Estimated by a model fitted to DFT

| formula | functional | remark | interface separation energy [J/m²] |
|---|---|---|---|
| TiSe2(0001) on Ba3Nb2O8(0001) | estimated r2SCAN+rVV10 | this method failed a lab check: work of separation | 0.35 |
| Pm-3m SrTl(110) on Pbcn V2C(110) | estimated r2SCAN+rVV10 | - | 2.34 |
| Pm-3m Ti3AlN(110) on Fm-3m LaH2(110) | estimated r2SCAN+rVV10 | - | 2.43 |
| P6/mmm YSi2(10-10) on Fm-3m Pt(111) | estimated r2SCAN+rVV10 | - | 4.17 |